ML estimates for materials that may not exist (not first-principles results)

Compound, Space group, System, Theory, Remark, Result
stack of two SnTe₂ monolayers, -, -, ML-r²SCAN+rVV10, this method failed a lab check, work of separation 0.32 J/m²
Ni3Ta on amorphous Al2O3, -, -, ML-r2SCAN meta-GGA, a learned potential made the glass; this method failed a lab check, effective work function 4.2 eV
KCr(SeO₄)₂, P-3, -, ML-r²SCAN+U and HSE06, -, electronic permittivity 2.9
Mo₃S₄, P-6m2, -, ML-r2SCAN meta-GGA, -, resistivity at 300 K 104 μΩ cm
TlAgBeCdSe₄, P-42c, -, ML-HSE06 hybrid DFT, -, predicted band gap 0.8 eV
"a-SiO₂/(Tm,Sr)Ox/a-HfO₂ (Tm:Sr = 75:25 in the interlayer)", -, -, ML-r2SCAN meta-GGA, a learned potential made the glass; this method failed a lab check; the HfO2 is largely crystalline, threshold shift -0.51 V
CdMnO₃, Pnma, -, ML-r²SCAN+U, -, formation energy -1.7 eV/atom
YCu₃Al₄, P4/mmm, -, ML-r2SCAN meta-GGA, -, predicted band gap 0.0 eV
PdP₁₅O₈Se₈, P1, -, ML-r²SCANh, -, predicted band gap 1.3 eV
Li2ZrSnS4, P2/m, -, ML-r2SCAN meta-GGA, -, predicted band gap 0.0 eV
CaAu₅In(110) surface, I-4m2, -, ML-r2SCAN meta-GGA, -, work function 4.3 eV
RbNi₂O₂, I4/mmm, -, ML-r²SCAN+rVV10, -, shear modulus 25 GPa
Mg2B2O5, P-1, Be on B's site, ML-r²SCAN with HSE06 band edges, further charges may be stable, transition level above valence band (0/-1) 1.9 eV
Cs2Pd9Zn6C30, P-31m, -, ML-r2SCAN meta-GGA, -, bulk modulus 87 GPa
TaPd₃/InP(001) stack, -, -, ML-r²SCAN with HSE06 band edges, this method failed a lab check, electron barrier 0.4 eV
Ag₂SnTe₂Se, Cmc2₁, "N substitutional on Te, at the allowed chemical potentials that minimize its formation energy", ML-r²SCAN+rVV10 with HSE06 band edges, further charges may be stable, formation energy with Fermi level in mid gap 3.6 eV
Y₆Zn₆Ni₂SnGe₇(01-18) surface, R3m, -, ML-r2SCAN meta-GGA, -, work function 4.0 eV
ZrO₂(110) (Fm-3m) covered by BaBiO₃(111) (C2/m), -, -, ML-r²SCAN+rVV10 with HSE06 band edges, -, valence offset (film less substrate) 1.5 eV
"interface of InAsP (62.5% P) with In₀.₅₆₂₅Al₀.₄₃₇₅As₀.₆₈₇₅Sb₀.₃₁₂₅, strained to InP (001)", -, -, ML-HSE06+SOC, this method failed a lab check, hole barrier from the first layer into the second -0.4 eV
WRePt₄(031) surface, Pmmm, -, ML-r2SCAN meta-GGA, -, surface energy 2.4 J/m2
cadmium germanium arsenide, I-42d, H interstitial, "an ML model of the study of a defect (r²SCAN, against HSE06's band edges)", further charges may be stable, "defect's formation energy in mid-gap, under the growth that favours it 1.3 eV"
Ba3Mn8FeSn10N20, P-4, -, ML-r2SCAN meta-GGA, -, shear modulus 41 GPa
Al(111) coating on NbO(110), -, -, ML-r²SCAN+rVV10, this method failed a lab check, work of separation 2.7 J/m²
Eu₆SeO₁₂, R-3, -, ML-r2SCAN meta-GGA, -, predicted band gap 0.2 eV